Machine-learning estimates, not calculations

Calculations on Ni_i–I_N in gallium mononitride with ML-predicted HSE yield a binding energy for (I_N–Ni_i)^•• formed from I_N^•• + Ni_i^× (positive means attraction) of 0.18 eV.
Calculations on Be on Zr's site next to P on O's site in HfZrO4 (space group Pc) (an ordered alloy) with estimated HSE (remark: shallow levels aren't counted) yield an ε(−/3−) − Ev of 3.35 eV.
Calculations on Cl_i–Be_Y in cubic yttrium sesquioxide (space group Ia-3, #206) with surrogate HSE (remark: shallow levels aren't counted) yield an Ec − ε(−/2−) of 2.44 eV.
Calculations on Ta diffusing interstitially in rhombohedral lanthanum aluminium oxide (space group R-3c, #167) (q=+2) with estimated r²SCAN yield a migration barrier of 1.83 eV.
With ML-estimated HSE, we obtain for interstitial Co next to interstitial Mn in diamond cubic Si (space group Fd-3m) a binding energy for EF at midgap (positive means attraction) of 0.08 eV.
With ML-estimated HSE, we obtain for N_i–B_C in 4H-carborundum a binding energy for (B_C–N_i)′′ formed from B_C′ + N_i′ (positive means attraction) of -0.34 eV.
Calculations on Cr_i–S_O in monoclinic hafnium(IV) oxide (space group P2_1/c, #14) with ML-predicted HSE yield a binding energy for (S_O–Cr_i)^• formed from S_O^× + Cr_i^• (positive means attraction) of 0.48 eV.
With ML-predicted HSE, we obtain for Cl_i–Li_Be in bromellite (beryllium monoxide) a binding energy for (Li_Be–Cl_i)^× formed from Li_Be′ + Cl_i^• (positive means attraction) of 1.28 eV.
With ML-predicted r²SCAN, we obtain for W migration by the vacancy mechanism in Ru (space group P63/mmc) (hcp, on Ru's site, paired with a vacancy of Ru) a migration barrier of 2.43 eV.
Calculations on H_i–As_O in beta-gallium sesquioxide (space group C2/m, #12) with surrogate HSE yield a binding energy for neutral defects (positive means attraction) of 2.39 eV.
With surrogate HSE, we obtain for Ni_i–P_C in cubic diamond (carbon) a binding energy for (P_C–Ni_i)^× formed from P_C^• + Ni_i′ (positive means attraction) of 1.84 eV.
With ML-HSE, we obtain for Y_Al–Nb_Al in aluminium nitride (remark: shallow levels aren't counted) an ε(0/−) − Ev of 5.12 eV.
With ML-r²SCAN, we obtain for W migration by the interstitial mechanism in ZnTe (space group F-43m) (zinc-blende, charge +3) a migration barrier of 1.38 eV.
Calculations on interstitial vanadium complexed with Zn replacing Al in α-aluminum(III) oxide (space group R-3c, #167) with estimated HSE (remark: shallow levels aren't counted) yield an ε(+/0) − Ev of 4.67 eV.
Calculations on Sc_La–Be_La in hexagonal lanthanum sesquioxide (space group P-3m1, #164) with ML-estimated HSE (remark: shallow levels aren't counted) yield an ε(2+/+) − Ev of 0.65 eV.
Calculations on Zr_Si–Na_Si in alpha-quartz silicon(IV) oxide (space group P3_221, #154) with ML-estimated HSE yield a binding energy for (Na_Si–Zr_Si)′′ formed from Na_Si′′ + Zr_Si^× (positive means attraction) of 0.59 eV.